Surrogate-model predictions

With estimated HSE06, we obtain for I on O's site next to Lu on Hf's site in ferroelectric orthorhombic HfO2 (remark: shallow levels aren't counted) a +2/0 thermodynamic level (from VBM) of 1.24 eV.